| Compound | Functional | Remark | Schottky barrier height for electrons [eV] |
|---|---|---|---|
| P63/mmc Ti(10-11) on P21/m ZrSe3(001) | ML-r²SCAN+rVV10 with HSE06 band edges | this method failed a lab check | -0.1 |
| fcc Pd(110) contact to tetragonal BaTiO3(100) | ML-r²SCAN+rVV10 with HSE06 band edges | this method failed a lab check | 0.5 |
| cubic HfW2(110) contact to hexagonal ZnS(10-10) [4H polytype] | ML-r²SCAN+rVV10 with HSE06 band edges | this method failed a lab check | 1.2 |
| orthorhombic YGe3(010) contact to cubic SrS(100) | ML-r²SCAN+rVV10 with HSE06 band edges | this method failed a lab check | 0.3 |
| β-Ta2N(11-2-1) contact to orthorhombic Ba5Sb4(100) | ML-r²SCAN+rVV10 with HSE06 band edges | this method failed a lab check | 0.2 |
| fcc Cu(111) contact to tetragonal MgF2(100) | ML-r²SCAN+rVV10 with HSE06 band edges | this method failed a lab check | 2.8 |
| fcc Cu(100) contact to rhombohedral YOF(0001) | ML-r²SCAN+rVV10 with HSE06 band edges | this method failed a lab check | 2.9 |
| fcc Ni(110) contact to cubic CaSe(100) | ML-r²SCAN+rVV10 with HSE06 band edges | this method failed a lab check | 0.8 |
| hexagonal Be(0001) contact to c-BN(100) | ML-r²SCAN+rVV10 with HSE06 band edges | this method failed a lab check | 3.0 |
| P-6m2 WN(10-10) on I4/mcm SrS2(100) | ML-r²SCAN+rVV10 with HSE06 band edges | this method failed a lab check | 1.9 |
| cubic LaCd(100) contact to cubic CaS(100) | ML-r²SCAN+rVV10 with HSE06 band edges | this method failed a lab check | 0.3 |
| fcc Pt(111) contact to α-Cr2O3(0001) | ML-r²SCAN+rVV10 with HSE06 band edges | this method failed a lab check | 2.2 |
| Fm-3m InTe(100) on Fm-3m NaCl(100) | ML-r²SCAN+rVV10 with HSE06 band edges | this method failed a lab check | 3.3 |
| Fm-3m CoSi2(111) on Fm-3m CaS(100) | ML-r²SCAN+rVV10 with HSE06 band edges | this method failed a lab check | 1.3 |
| fcc Ag(100) contact to tetragonal BaCu2O2(001), coincidence cell 2 | ML-r²SCAN+rVV10 with HSE06 band edges | this method failed a lab check | 1.2 |
| Im-3m Ir3Ge7(110) on Pm-3m SrTiO3(110) | ML-r²SCAN+rVV10 with HSE06 band edges | this method failed a lab check | 0.2 |
| CrB-type NiB(111) contact to tetragonal AgIn5Se8(001) | ML-r²SCAN+rVV10 with HSE06 band edges | this method failed a lab check | 0.1 |
| P6422 TaSi2(10-10) on Fm-3m CaO(100), fit 2 | ML-r²SCAN+rVV10 with HSE06 band edges | this method failed a lab check | 1.5 |
| tetragonal Zr3Te(110) contact to cubic BaZrO3(100) | ML-r²SCAN+rVV10 with HSE06 band edges | this method failed a lab check | 0.5 |
| C15 MgCu2(111) contact to tetragonal BaTiO3(100) | ML-r²SCAN+rVV10 with HSE06 band edges | this method failed a lab check | 0.1 |
| cubic MgPd(100) contact to cubic NaF(100) | ML-r²SCAN+rVV10 with HSE06 band edges | this method failed a lab check | 2.9 |
| δ-NbN(100) contact to rhombohedral B(01-12), coincidence cell 4 | ML-r²SCAN+rVV10 with HSE06 band edges | this method failed a lab check | 1.5 |
| cubic ZrRh3(110) contact to fluorite-type HgF2(110) | ML-r²SCAN+rVV10 with HSE06 band edges | this method failed a lab check | -0.3 |
| Fm-3m Au(100) on Pnma YCuS2(100) | ML-r²SCAN+rVV10 with HSE06 band edges | this method failed a lab check | 1.1 |
| Pmmn CuTe(001) on Fm-3m Na2Se(111) | ML-r²SCAN+rVV10 with HSE06 band edges | this method failed a lab check | 2.5 |
| monoclinic Pd7Se2(001) contact to cubic GaSb(100) | ML-r²SCAN+rVV10 with HSE06 band edges | this method failed a lab check | 0.6 |
| tetragonal TiAl(101) contact to antifluorite K2Te(111) | ML-r²SCAN+rVV10 with HSE06 band edges | this method failed a lab check | 0.4 |
| Im-3m Nb(110) on P-3m1 SrMg2As2(0001), fit 3 | ML-r²SCAN+rVV10 with HSE06 band edges | this method failed a lab check | 0.3 |
| Fm-3m TaN(100) on Pnma CaH2(011) | ML-r²SCAN+rVV10 with HSE06 band edges | this method failed a lab check | 0.8 |
| orthorhombic Mo2C(101) contact to sulvanite-type Cu3VSe4(100) | ML-r²SCAN+rVV10 with HSE06 band edges | this method failed a lab check | 0.6 |
| orthorhombic PdSi(011) contact to tetragonal Li2CN2(101) | ML-r²SCAN+rVV10 with HSE06 band edges | this method failed a lab check | 2.2 |
| tetragonal VNi3(001) contact to rhombohedral Cs2O(0001) | ML-r²SCAN+rVV10 with HSE06 band edges | this method failed a lab check | 1.7 |